Predictions of a model fitted to DFT for real and hypothetical materials (not simulated directly):

When Cd<sub>5</sub>InZr<sub>2</sub> (I4/mcm) is calculated with ML-r2SCAN, the reflectance (550 nm) is 53 %.

When SrMg<sub>3</sub>Al<sub>2</sub> (C2/m) is calculated with ML-r2SCAN, the reflectance (550 nm) is 66 %.